These calculated values have been blurred a little, so none is exact

approximate HSE06 gives substitutional N on the O site and the O monovacancy on neighbouring sites in polar orthorhombic HfO2 (remark: N_O–v_O(+5) may not be converged; a level of N_O–v_O may be missing) a binding energy for N_O(+3) + v_O(+2) → N_O–v_O(+5) of -0.24 eV.
approximate HSE06 predicts that a nearest-neighbor pair of boron on the silicon site and boron at a silicon site in α-quartz SiO2 has a binding energy (positive if they attract) (B_Si(-1) + B_Si(0) → B_Si–B_Si(-1)) of 0.63 eV.
approximate HSE06 gives the Al monovacancy as a nearest neighbour of Hf at a site normally held by Al in wurtzite AlN (P63mc) (remark: v_Al can rearrange into a lower defect) a binding energy associated with Hf_Al(+1) + v_Al(0) → Hf_Al–v_Al(+1) of 0.61 eV.
approximate HSE06 predicts that a Hf_Al substitution next to substitutional Y on the Al sublattice in α-Al2O3 (R-3c) has a binding energy (positive if they attract) (between neutral defects) of 0.75 eV.